Estimates, from a fitted model

ML-estimated fundamental gap [eV]:
Cl₂.₄I₀.₆P 3.8
GeTe0.31Se0.69 0.70
HfNa₂O₆Te 3.6
orthorhombic Sn₀.₆Ge₀.₄S (Pnma) 1.3
Bi₂CaCdS₅ 1.4
trigonal InPb₄Te₇ (P3̄m1) 0.29
Pnma Ca0.9Sr0.1ZrO3 5.6
Cs₂AgBiBr₄.₆I₁.₄ 2.2
Cr1.9In0.1Te4O11 2.6
Cs2Zn(SnSe3)2 2.0
As₂Cl₂Cs₂MnO₆ 3.9
In₂Fe₀.₅₆Zn₀.₄₄S₄ 1.6
Cd₀.₈In₀.₂S 2.4
GeN₂Sr 3.4
Si₀.₀₄Ge₀.₉₆Pb₃O₅ 3.0
Cd0.18Be0.02In2.4Ag0.4Te4 0.71